| Crystal | Functional | Remark | Formation energy per atom [eV/atom] |
|---|---|---|---|
| amorphous Fe80P13Mo7 | ML-r2SCAN | a learned potential made the glass | 0.01 |
| amorphous Ti39Nb39B11W11 oxide | ML-r²SCAN+rVV10 | a learned potential made the glass | -2.87 |